YS/CdSe(10-10) Schottky junction
functional: ML-r2SCAN meta-GGA
interfacial energy γ: -0.7 J m-2

TiRu/Ga2AsP(001) Schottky junction
functional: ML-r2SCAN meta-GGA
interfacial energy γ: 1.1 J m-2

Pd3Sn/4H-SiC(0001) Schottky junction
functional: ML-r2SCAN meta-GGA
interfacial energy γ: 1.1 J m-2

Er5Si3/GaAs(100) Schottky junction
functional: ML-r2SCAN meta-GGA
interfacial energy γ: -1.0 J m-2

Mo2S3/Ga2AsSb(001) Schottky junction
functional: ML-r2SCAN meta-GGA
interfacial energy γ: 0.4 J m-2

V3Si/AlAs(001) Schottky junction
functional: ML-r2SCAN meta-GGA
interfacial energy γ: 1.1 J m-2

AuIn2/H-terminated diamond(111) Schottky junction
functional: ML-r2SCAN meta-GGA
interfacial energy γ: -0.4 J m-2

Tm/Ga2AsP(110) Schottky junction
functional: ML-r2SCAN meta-GGA
interfacial energy γ: -3.3 J m-2

OsO2/AlN(000-1) Schottky junction
functional: ML-r2SCAN meta-GGA
interfacial energy γ: -3.2 J m-2

LaB6/β-Ga2O3(010) Schottky junction
functional: ML-r2SCAN meta-GGA
interfacial energy γ: 0.5 J m-2

HfSn/6H-SiC(000-1) Schottky junction
functional: ML-r2SCAN meta-GGA
interfacial energy γ: 1.3 J m-2

LaZn on BP(001)
functional: ML-r2SCAN meta-GGA
interfacial energy γ: -0.6 J m-2

PtTe2 on 6H-SiC(0001)
functional: ML-r2SCAN meta-GGA
interfacial energy γ: 1.1 J m-2

ZrW2/β-Ga2O3(-201) Schottky junction
functional: ML-r2SCAN meta-GGA
interfacial energy γ: -2.8 J m-2

YB2 on Si(001)
functional: ML-r2SCAN meta-GGA
interfacial energy γ: 1.0 J m-2

SrVO3/CdTe(001) Schottky junction
functional: ML-r2SCAN meta-GGA
interfacial energy γ: 0.1 J m-2